Surrogate-model predictions for materials that may not exist:

According to ML-DFT-HSE06, BaAg2SnS4 (I-42m, no. 121) has a predicted bandgap energy of 1.3 eV.

According to ML-DFT-HSE06, GeTa2MoO7(AsO4)2 (P2/c, no. 13) has a predicted bandgap energy of 4.2 eV.

At the ML-DFT-HSE06 level, Cs2K5Ga2Ni2As3 (P4/nmm, no. 129) shows a predicted bandgap energy of 0.4 eV.

At the ML-G0W0 with spin-orbit coupling level, La2CdSe4 (I-42d, no. 122) shows a predicted bandgap energy of 2.5 eV.

At the ML-DFT-HSE06 level, Sc2Ga2HO6 (R-3m, no. 166) shows a predicted bandgap energy of 3.8 eV.

At the ML-DFT-HSE06 level, Be2SbOF5 (P3, no. 143) shows a predicted bandgap energy of 5.9 eV.

At the ML model of an optimally tuned hybrid with spin-orbit coupling level, CuPS3 (P42/mnm, no. 136) shows a predicted bandgap energy of 2.7 eV.

According to ML-DFT-HSE06, RbGeSbBr4Cl2 (R3m, no. 160) has a predicted bandgap energy of 2.0 eV.

At the ML-DFT-HSE06 level, FeSc2Zn (I4/mmm, no. 139) shows a predicted bandgap energy of 0.0 eV.

According to ML-DFT-HSE06, Tl2Sr2Pb2Be3Ge4Se16 (I-42d, no. 122) has a predicted bandgap energy of 2.3 eV.

At the ML-HSE06 with spin-orbit coupling level, Zr3Mn2Pb2S10 (Fm-3m, no. 225) shows a predicted bandgap energy of 1.0 eV.

According to ML-DFT-HSE06, Sr2La8Cr5Ti5O30 (P-1, no. 2) has a predicted bandgap energy of 1.3 eV.

At the ML-DFT-HSE06 level, FrNiF3 (Pm-3m, no. 221) shows a predicted bandgap energy of 5.9 eV.

According to ML-GW (G0W0@r2SCAN), MnBeGa4Se12S2 (C2/c) has a predicted bandgap energy of 1.2 eV.

According to ML-DFT-HSE06, Ga3AsO3 (Pmn21) has a predicted bandgap energy of 1.6 eV.

At the ML-DFT-HSE06 level, Y2C2Te (C2/c) shows a predicted bandgap energy of 0.0 eV.

According to ML-HSEsol, BiCuC2O8 (P2/c, no. 13) has a predicted bandgap energy of 1.5 eV.

At the ML model of an optimally tuned hybrid with spin-orbit coupling level, Zn5Te4S (I-4m2, no. 119) shows a predicted bandgap energy of 2.2 eV.

At the ML-DFT-HSE06 level, CaCVO5 (C2/c, no. 15) shows a predicted bandgap energy of 2.5 eV.

According to ML-DFT-HSE06, K2Na2Eu4Ta2O13 (C2/c, no. 15) has a predicted bandgap energy of 3.2 eV.

At the ML-DFT-HSE06 level, Ag2CaOsO6 (Fm-3m, no. 225) shows a predicted bandgap energy of 0.7 eV.

At the ML-DFT-HSE06 level, C15F21ClO2 (P-1) shows a predicted bandgap energy of 4.9 eV.

At the ML-DFT-HSE06 level, Y17Ni6WO36 (P1, no. 1) shows a predicted bandgap energy of 1.5 eV.

According to ML-DFT-HSE06, Hg5TeS4 (Cm, no. 8) has a predicted bandgap energy of 0.0 eV.